Estimated by a model fitted to DFT

[estimated r2SCAN+rVV10] rhombohedral PdCoO2 (0001)/cubic Li2Se (110) interface (remark: this method failed a lab check: work of separation): ideal work of separation (W_sep) = 1.9 J/m²
[estimated r2SCAN+rVV10] hexagonal TaSi2 (10-11)/tetragonal VNi3 (001) interface: ideal work of separation (W_sep) = 4.8 J/m²
[estimated r2SCAN+rVV10] cubic HfC (100)/cubic Sr3SnO (100) interface: ideal work of separation (W_sep) = 1.3 J/m²
[estimated r2SCAN+rVV10] cubic BeTe (100)/SiO2 (001) [I-42d] interface: ideal work of separation (W_sep) = 1.8 J/m²